Estimates, from a fitted model

# ML-estimated minimum direct gap [electron volts]; ML-estimated bandgap [eV]; ML-estimated formation enthalpy [eV per atom]; ML-estimated T_m [K]; ML-estimated zero-frequency dielectric constant
CsBaAsSe4 is 2.03 2.01 -1.1 950 10.0
LaScS3 is 2.63 2.20 -2.4 1800 22.9
Ba0.08Sr0.92TiO3 is 3.70 3.27 -3.5 2200 416
CoAgSe2 is 0.73 0.42 -0.29 1100 15.2
SrTeS4 is 2.49 2.12 -0.8 910 12.5
(SH3PH3)3As2I9 (space group P6_3/mmc, #194) is 2.67 2.18 -0.18 430 6.6
Dy(CuS)3 is 1.94 1.66 -1.0 1400 14.4
Sr8.97Zn0.03Hf3Sn2Se19 is 1.99 1.74 -1.7 1500 17.7
GaTe3Ge is 1.15 0.95 -0.27 840 17.6
europium tribromide is 1.98 2.45 -2.0 880 8.0
BaSrSi is 0.53 0.82 -0.43 1400 27.3
NiMo0.84W0.16O4 is 2.65 1.93 -1.8 1500 11.6
TbAl2P2InS11 is 3.37 2.93 -1.0 1100 8.9
YErO3 is 6.28 5.80 -3.9 2500 15.9
VBr3O (space group C2/m) is 1.83 1.66 -1.2 400 5.9
HfPd3NCl7 is 2.22 1.87 -1.0 680 7.1